Pbca ZnSb(100) on R-3c AlF3(01-12) by ML-r2SCAN+rVV10 with HSE06 band edges => valence offset (film less substrate) 7.04 eV
Mg5ZnGa3Sb7 (P21/c, #14) by ML-r²SCAN => energy of formation -0.26 eV/atom
CaCo2Sb2O8 (Cmce, #64) by ML-r2SCAN+U and HSE06 => static permittivity 9.9
ZnBeTe2 (Pna21, #33), Zn interstitial by ML-HSE06 (remark: further charges may be stable) => transition level above valence band (+1/0) 1.35 eV
Tl2ThTe3 (Pnma, #62) by ML-r2SCAN+rVV10 => mean electron mass 0.90 m_e
KB4CN3 (Pmm2, #25) by ML-TASK => predicted band gap 1.95 eV
NaBi(PO4)F (P3m1, #156) by ML-r²SCAN => electronic permittivity 3.29
Rb2K2BeP2 (R-3m, #166), Rb vacancy by ML-HSE06 (remark: further charges may be stable) => transition level above valence band (+1/0) 0.18 eV